# Properties predicted by machine learning for materials that may not exist

With ML-HSE06 + spin-orbit coupling, we obtain for Zn0.3125Mg0.6875S0.0625Se0.9375/InP0.6875Sb0.3125 on InAs(001) (remark: this method failed a lab check) a conduction band offset of the second layer with respect to the first layer of -0.70 eV.
Calculations on a-Se-Ge-Te-Si (33 at.% Ge, 26 at.% Te and 3 at.% Si, balance Se) with ML-DFT (r2SCAN) (remark: a learned potential made the glass) yield a low-frequency dielectric constant of 14.6.
Calculations on Ga7AlSb8 (F-43m) with ML-DFT (r2SCAN) yield a mean linear CTE at room temperature of 6.5 10⁻⁶/K.
Calculations on C1 Ca1 Cr1 (P4/nmm, tetragonal) with ML-DFT (r2SCAN) yield a plasma frequency ωp of 2.65 eV.
With ML-DFT (r2SCAN), we obtain for amorphous titanium tantalum barium oxide (Ta/(Ti+Ta+Ba) = 0.23, Ba/(Ti+Ta+Ba) = 0.06) (remark: a learned potential made the glass) a low-frequency dielectric constant of 26.6.
Calculations on Rh2Mg3Ge (Fd-3m) with ML-DFT (r2SCAN) yield a formation enthalpy of -0.54 eV per atom.
Calculations on B2 O7 Sc2 Zn1 (Pba2, orthorhombic) with ML-DFT (r2SCAN) yield a valence-band hole effective mass of 3.7 m₀.
With ML-DFT (r2SCAN), we obtain for Y5GeP4 (I4/m) an estimated band gap of 0.00 eV.